Surrogate-model predictions

Ta(110) coating on WSi2(001) | estimated r2SCAN+rVV10 (remark: this method has passed no lab check, and failed one on pairs that react) | interface separation energy 4.6 J/m^2
Sm2O2S(0001)/Tl2PtCl6(110) interface | estimated r2SCAN+rVV10 | work of separation per unit area 0.37 J/m^2
WN(0001)/cubic TaN(100) interface | estimated r2SCAN+rVV10 | work of separation per unit area 5.15 J/m^2
NbSi2(10-10)/Ag2MoO4(110) interface | estimated r2SCAN+rVV10 (remark: this method failed a lab check: work of separation) | work of separation per unit area 2.74 J/m^2
RuO2(100)/TiH2(101) interface | estimated r2SCAN+rVV10 | work of separation per unit area 3.98 J/m^2
Cu(111)/Co2MnGa(111) interface | estimated r2SCAN+rVV10 | work of separation per unit area 3.57 J/m^2
AcH2(111)/InAs(111)A interface | estimated r2SCAN+rVV10 (remark: this method failed a lab check: work of separation) | work of separation per unit area 1.31 J/m^2
I4/mmm Gd2BiO2(001) on Pnma CaZrO3(001) | estimated r2SCAN+rVV10 (remark: this method failed a lab check: work of separation) | work of separation per unit area 1.54 J/m^2
Zn(0001) coating on KCl(001) | estimated r2SCAN+rVV10 (remark: this method failed a lab check: a work of adhesion's change between two substrates) | interface separation energy 0.29 J/m^2
Mo5Si3(100)/AgTaF6(001) interface | estimated r2SCAN+rVV10 (remark: this method failed a lab check: work of separation) | work of separation per unit area 1.63 J/m^2
Im-3m Nb(110) on P42/mnm FeGa3(001) | estimated r2SCAN+rVV10 (remark: this method failed a lab check: work of separation) | work of separation per unit area 3.5 J/m^2
NbIr3(110)/FePt(100) interface | estimated r2SCAN+rVV10 | work of separation per unit area 6.61 J/m^2
V2O5(001)/CdZnTe2(112) [zincblende (110)] interface | estimated r2SCAN+rVV10 | work of separation per unit area 0.47 J/m^2
Pb(111)/IrO2(110) interface | estimated r2SCAN+rVV10 | work of separation per unit area 1.94 J/m^2
Pt(001) coating on GaN(10−10) | estimated r2SCAN+rVV10 (remark: this method failed its lab check) | interface separation energy 2.76 J/m^2
Ba(110) on LaOCl(001) (matlockite structure) | estimated r2SCAN+rVV10 (remark: this method failed a lab check: a work of adhesion's change between two substrates) | interface separation energy 0.47 J/m^2